Neural-network predictions (not simulated directly)

PbO₃ [#41], (010) surface by ML-r²SCAN+rVV10 -> E_surf 0.4 J/m²
Hf₂Co₄Ag₄B₄Au [#166] by ML-r²SCAN -> plasma frequency ωp 3.1 eV
Ni₄PdAl₅ [#8] by ML-r²SCAN -> ΔEf -0.7 eV atom⁻¹
BiAl(CoO3)2 [C2], (001) surface, from the bulk band edges by ML-r²SCAN -> valence band maximum below the vacuum level 4.5 eV
largely disordered NiAg gate on HfO₂, with 2 O/nm² at the interface by ML-r²SCAN (remark: a learned potential made the glass; this method failed a lab check) -> effective metal work function 4.8 eV
YNi₉Zn₂ [#141], (110) surface by ML-r²SCAN -> E_surf 2.0 J/m²
BL SrHI by ML-r²SCAN+rVV10 (remark: this method failed a lab check) -> ideal work of separation 0.25 J/m²
amorphous Si74Sr26 oxynitride with 35% N by ML-r²SCAN+rVV10 (remark: a learned potential made the glass) -> energy of formation from the elements -2.4 eV atom⁻¹